Surrogate-model predictions

{"formula": "Al2TiO5 (010)/ZnAl2S4 (110)", "xc": "estimated r2SCAN+rVV10", "work of separation [J/m2]": 0.75}
{"formula": "Ta (110)/CaMg2As2 (0001)", "xc": "estimated r2SCAN+rVV10", "remark": "this method failed a lab check: work of separation", "work of separation [J/m2]": 1.62}
{"formula": "P42/nmc HfO2(101) on P63/mmc MnTe(0001)", "xc": "estimated r2SCAN+rVV10", "work of separation [J/m2]": 0.36}
{"formula": "Nb2GaC (0001)/In (101)", "xc": "estimated r2SCAN+rVV10", "work of separation [J/m2]": 3.22}
{"formula": "Pt2Te3 (0001)/ZrPtGe (001)", "xc": "estimated r2SCAN+rVV10", "work of separation [J/m2]": 1.41}
{"formula": "body-centered cubic W (110)/CuTe (001)", "xc": "estimated r2SCAN+rVV10", "work of separation [J/m2]": 1.76}
{"formula": "Fm-3m Li3Sb(110) on Fm-3m RbF(100)", "xc": "estimated r2SCAN+rVV10", "work of separation [J/m2]": 0.44}
{"formula": "NbO (100)/NiO (100)", "xc": "estimated r2SCAN+rVV10", "remark": "this method failed a lab check: work of separation", "work of separation [J/m2]": 2.84}